crystal & space group & method & estimated band gap [eV] \\
\hline
monoclinic Cs$_2$Ba$_4$Th$_4$PtI$_{14}$ & P2$_1$/m & ML-r2SCAN+rVV10 & 0.0 \\